Surrogate-model predictions for possibly hypothetical materials (not first-principles results):

We ran ML-RPBE on the (11-20) surface of Hf6PdSb2 (P-62m) and found that its RPBE adsorption energy of OH is -2.42 eV. We ran an ML model of the study of adsorption in HSE06+D4 (starting from r2SCAN's structures) on the (121) surface of BInO3 (Pnma) and found that its adsorption energy of hydrogen from HSE06 with the D4 dispersion correction is 0.10 eV. When the (100) surface of Zn7Ga16Hf6 (Fm-3m) is calculated with an ML model of the study of adsorption in HSE06+D4 (starting from r2SCAN's structures), the HSE06-D4 adsorption energy of CO is -1.84 eV. We ran an ML model of the study of adsorption in HSE06+D4 (starting from r2SCAN's structures) on the (20-1) surface of Ta3B (C2/m) and found that its adsorption energy of oxygen from HSE06 with the D4 dispersion correction is -2.94 eV. When the (100) surface of olivine Co2SiO4 is calculated with ML-RPBE, the RPBE adsorption energy of CO is -0.52 eV. When the (21-30) surface of Ni4In8Hf3Y3 (P6_3/mmc) is calculated with an ML model of the study of adsorption in HSE06 (starting from r2SCAN's structures), the HSE06 adsorption energy of F is -2.61 eV. We ran an ML model of the study of adsorption in HSE06+D4 (starting from r2SCAN's structures) on the (011) surface of NbBi3O7 (Cmcm) and found that its HSE06-D4 adsorption energy of OH is 1.34 eV. When the (10-12) surface of Ga2MnMo3C2 (P3m1) is calculated with ML-r²SCAN, the E_ads of OH (r2SCAN) is -1.25 eV. We ran ML-RPBE on the (101) surface of PtGaGe (Pnma) and found that its energy of oxygen adsorption with the revised Perdew–Burke–Ernzerhof (RPBE) functional is 0.54 eV. When the (101) surface of CoFe2Si (I4/mmm) is calculated with an ML model of the study of adsorption in HSE06+D4 (starting from r2SCAN's structures), the adsorption energy of hydrogen from HSE06 with the D4 dispersion correction is -0.90 eV. When the (102) surface of Sn3Rh2Os (P4/mmm) is calculated with ML-RPBE, the energy of oxygen adsorption with the revised Perdew–Burke–Ernzerhof (RPBE) functional is 0.54 eV. We ran ML-r²SCAN on the (110) surface of AgCu2Y5 (I4/mcm) and found that its E_ads of CO (r2SCAN) is -3.02 eV. We ran ML-r²SCAN on the (001) surface of La3AgIn (Cmcm) and found that its ΔE_H* (r2SCAN) is -0.94 eV. We ran an ML model of the study of adsorption in HSE06 (starting from r2SCAN's structures) on the (0001) surface of LiAgSSe (R3m) and found that its HSE06 adsorption energy of H is 0.10 eV. When the (100) surface of Mo9Tc9Se11S11 (Pmmm) is calculated with ML-r²SCAN, the E_ads of NH3 (r2SCAN) is -1.04 eV. When the (001) surface of Ba4Si4C3 (P2_1) is calculated with ML-RPBE, the energy of nitrogen adsorption with the revised Perdew–Burke–Ernzerhof (RPBE) functional is -0.45 eV. When the (111) surface of Ba2CoWO6 (Fm-3m) is calculated with ML-r²SCAN, the E_ads of OH (r2SCAN) is -0.18 eV. When the (013) surface of Ti2Ga2Ni3B6Mo2 (Imm2) is calculated with an ML model of the study of adsorption in HSE06 (starting from r2SCAN's structures), the HSE06 adsorption energy of CO is -1.94 eV. We ran an ML model of the study of adsorption in HSE06 (starting from r2SCAN's structures) on the (101) surface of FeZrAs2 (P4/nmm) and found that its HSE06 adsorption energy of H is -0.63 eV. We ran an ML model of the study of adsorption in HSE06 (starting from r2SCAN+rVV10's structures) on the (100) surface of ordered K2ZrSnTe3.5S0.5 (Pbcm) and found that its HSE06 adsorption energy of CO is -0.21 eV. When the (20-21) surface of La2AlSi3 (P6/mmm) is calculated with ML-RPBE, the RPBE adsorption energy of CO is -0.67 eV. When the (110) surface of RuRh (Pm-3m) is calculated with an ML model of the study of adsorption in HSE06+D4 (starting from r2SCAN's structures), the adsorption energy of hydrogen from HSE06 with the D4 dispersion correction is -0.82 eV. We ran ML-RPBE on the (2-1-13) surface of AsPPdRuSe2 (R-3) and found that its energy of hydrogen adsorption with the revised Perdew–Burke–Ernzerhof (RPBE) functional is -0.29 eV. When the (0001) surface of Be4V3S2 (R-3m) is calculated with an ML model of the study of adsorption in HSE06+D4 (starting from r2SCAN's structures), the adsorption energy of oxygen from HSE06 with the D4 dispersion correction is -1.17 eV. We ran an ML model of the study of adsorption in HSE06+D4 (starting from r2SCAN's structures) on the (100) surface of Sc3Te4 (I-43m) and found that its adsorption energy of oxygen from HSE06 with the D4 dispersion correction is -1.83 eV. We ran ML-r²SCAN on the (101) surface of Pd6Pt2Al (P42/mnm) and found that its ΔE_S* (r2SCAN) is -1.83 eV. When the (01-11) surface of Hf3Y2C4 (P-3m1) is calculated with ML-RPBE, the energy of oxygen adsorption with the revised Perdew–Burke–Ernzerhof (RPBE) functional is -2.87 eV. When the (11-20) surface of Al2Ti2C3 (P-3m1) is calculated with an ML model of the study of adsorption in HSE06+D4 (starting from r2SCAN+rVV10's structures), the HSE06-D4 adsorption energy of CO is -2.17 eV. When the (310) surface of Ag15ZnIn4 (P4/mmm) is calculated with ML-RPBE, the RPBE adsorption energy of CH3 is 1.28 eV. When the (023) surface of Cu3ZrTh2As6 (Cm) is calculated with ML-r²SCAN, the E_ads of OOH (r2SCAN) is 2.01 eV. We ran ML-RPBE on the (100) surface of Al2AgTe4 (P-42m) and found that its RPBE adsorption energy of CO is -0.30 eV. When the (010) surface of VLi4NaCl8 (Cmmm) is calculated with an ML model of the study of adsorption in HSE06+D4 (starting from r2SCAN's structures), the adsorption energy of hydrogen from HSE06 with the D4 dispersion correction is 0.47 eV.